Machine-learning estimates for materials that may not exist.

formula & space group & functional & transverse sound velocity [km/s] \\
\hline
Lu1 O4 P1 & #141 & ML-r²SCAN & 3.40 \\
Co1 F6 Fe2 & #102 & ML-r2SCAN+U & 2.71 \\
B1 Cu1 Gd2 Ni2 Si2 & #65 & ML-r²SCAN & 3.15 \\
As3 B2 Ba3 O21 Ta2 V1 & #76 & ML-r²SCAN & 2.81 \\
La2RhSn4 & Amm2 & ML-r²SCAN & 2.08 \\
B5 Zr2 & #15 & ML-r²SCAN & 5.58 \\
Al12 Cu1 Ni3 Sc8 & #139 & ML-r²SCAN & 4.25 \\
Be3 Cr1 Sn2 Y3 & #189 & ML-r²SCAN & 3.23 \\
B1 O2 Rb1 & #76 & ML-r²SCAN & 1.94 \\
Cu1 Fr12 O20 Te5 & #194 & ML-r2SCAN+rVV10 & 1.38 \\
N2 Se1 Te1 W2 & #156 & ML-r2SCAN+rVV10 & 2.25 \\
Al1 Cd1 Cu1 S3 & #20 & ML-r²SCAN & 2.62 \\
Ir1 Pt1 Ti6 & #200 & ML-r²SCAN & 2.56 \\
Ac1 F6 K1 Rb2 & #2 & ML-r²SCAN & 1.63 \\
C$_{3}$H$_{2}$K$_{2}$O$_{5}$ & #14 & ML-r2SCAN+rVV10 & 2.45 \\
K4 O16 Th1 W4 & #88 & ML-r²SCAN & 1.75 \\